Estimates for ideal, clean interfaces

Calculations on a Zr5Te4(110) [I4/m]/Ti6Ge5(010) [Ibam] stack with ML-estimated r2SCAN+rVV10 yield a work of separation of 1.37 J m-2.

With ML-estimated r2SCAN+rVV10, we obtain for a SrMoO4(001) [I41/a]/CaZnF4(001) [I41/a] stack a work of separation of 1.14 J m-2.